# Approximate values from a learned model for known or invented materials

[ML-r2SCAN+rVV10] Al2Sb3Au9CS10 (space group P2/c), at 300 K: isotopically pure lattice thermal conductivity = 0.7 W/mK
[ML-DFT-r2SCAN] Sr₅Nd₅Sb₅Te₈S₁₂ (space group P-1): static dielectric constant κ = 33
[ML-r2SCAN+rVV10] amorphous Zr69S21Si10 oxide (remark: a learned potential made the glass): mass density (ρ) = 4.5 g/cm^3
[ML-RPBE] Rh2PtSn4 (space group C2/m), (11-1) surface: DFT-RPBE adsorption energy E_ads of N = 1.5 eV